Surrogate-model predictions for materials that may not exist.

amorphous Co–Ta–P (66 at.% Co, 19 at.% Ta and 15 at.% P) | ML-r2SCAN (remark: a learned potential made the glass; the modulus is about 15% above a fully relaxed glass's) | Young's modulus: 180 GPa
In1 Li1 Sb4 (#22), S interstitial, optimal growth conditions for forming the defect | ML-r²SCAN with HSE06 band edges (remark: further charges may be stable) | formation energy with Fermi level in mid gap: 1.8 eV
CuMn2InS4 (Pm) | ML-DD-r²SCANH with spin-orbit coupling | estimated band gap: 1.7 eV
Be1 O9 Sb4 (#13) | ML-r2SCAN | electronic permittivity by r2SCAN: 4.5
In2Mo3O12 (Pbcn) | ML-HSE06 | mean electron mass: 5 m_e
Sc1 Y5 (#12) | ML-r2SCAN | plasma frequency: 2.2 eV
molybdenum(110) on a tantalum pentoxide (100) substrate | ML-r²SCAN+rVV10 with HSE06 band edges | electron barrier: 1.0 eV
amorphous Si-Zr-O-N (cation ratio Si:Zr = 90:10, N/(N+O) = 0.44) | ML-r²SCAN with HSE06's shift (remark: a learned potential made the glass; this method failed a lab check) | estimated Tauc gap: 3.9 eV
Ca5Sb3 on GaN(0001) | ML-r²SCAN with HSE06 band edges (remark: this method failed a lab check) | electron barrier: 0.5 eV
Bi2 In1 O12 Sc1 Sr4 (#1) | ML-HSE06 | estimated band gap: 2.8 eV
Ta3B4 on O-terminated diamond(001) | ML-r²SCAN with HSE06 band edges (remark: this method failed a lab check) | electron barrier: 3.7 eV
amorphous SiO2/HfO2 with a mixed-oxide dipole layer (50% La, 50% Te) | ML-r2SCAN (remark: a learned potential made the glass; this method failed a lab check; the HfO2 is largely crystalline) | threshold shift: -0.63 V
AlAsSb (Sb fraction 0.6875)/AlGaAs (Al fraction 0.0625) interface, coherently strained to (001)-oriented GaAs | ML-HSE06+SOC (remark: this method failed a lab check) | hole barrier from the first layer into the second: 0.5 eV
Mg1 Ni1 S1(210) (#198) | ML-RPBE | adsorption energy of OOH by RPBE: 2.7 eV
Fe7 N2 Y1 (#225) | ML-r2SCAN | bulk modulus: 173 GPa
KGdP4O12 (Pm) | ML-r2SCAN | energy of formation: -2.7 eV/atom